Neural-network predictions for real and hypothetical materials (not first-principles results)

compound & symmetry & theory & bulk modulus [GPa] \\
\hline
YTiF$_4$ & No. 14 & ML-r2SCAN+rVV10 & 74 \\
K4ZnO3 & Cc & ML-r2SCAN+U & 32.8 \\
CaIr$_4$Sn$_6$ & No. 121 & ML-r2SCAN & 130 \\
Ti$_3$PbB & No. 221 & ML-r2SCAN & 127 \\
SrNi$_4$Sn$_2$ & No. 140 & ML-r2SCAN & 108 \\
MgAlTcN$_4$ & No. 12 & ML-r2SCAN+rVV10 & 141 \\
Pd9P2 & Pnma & ML-r2SCAN & 170 \\
LaY$_{18}$Te$_{15}$Ir$_3$Ru$_3$ & No. 12 & ML-r2SCAN & 62 \\